# Predictions of a model fitted to DFT for materials that may not exist (not simulated directly)

ML-DFT-r2SCAN predicts that Th3As2S in P-3m1, No. 164 has a lowest plasma frequency ωp of 4.5 eV. ML-DFT-r2SCAN gives BaRu4O8 in I4/m, No. 87 a lowest plasma frequency ωp of 0.7 eV. ML-DFT-r2SCAN predicts that VFe4Ir in P4/mmm has a lowest plasma frequency ωp of 3.7 eV. ML-DFT-r2SCAN gives Mg12Nb3Si2NiPd16 in R-3m, No. 166 a lowest plasma frequency ωp of 2.8 eV. ML-DFT-r2SCAN predicts that Ca5LaGa2IrRu4 in P-3m1, No. 164 has a lowest plasma frequency ωp of 1.9 eV. ML-DFT-r2SCAN predicts that CePdC2 in Amm2, No. 38 has a lowest plasma frequency ωp of 1.5 eV. ML-DFT-r2SCAN gives SnPd6Sb in C2/m, No. 12 a lowest plasma frequency ωp of 4.5 eV. ML-DFT-r2SCAN gives Ni2TaO in P63/mmc, No. 194 a lowest plasma frequency ωp of 2.1 eV. ML-DFT-r2SCAN predicts that Ca5Al4 in C2/m, No. 12 has a lowest plasma frequency ωp of 2.1 eV. ML-DFT-r2SCAN predicts that Ba2Ag4RhSn3 in P-4m2 has a lowest plasma frequency ωp of 2.5 eV. ML-DFT-r2SCAN gives Ti6PtAg5 in Immm, No. 71 a lowest plasma frequency ωp of 2.9 eV. ML-DFT-r2SCAN gives Ni6GaPt5 in R-3m a lowest plasma frequency ωp of 4.4 eV.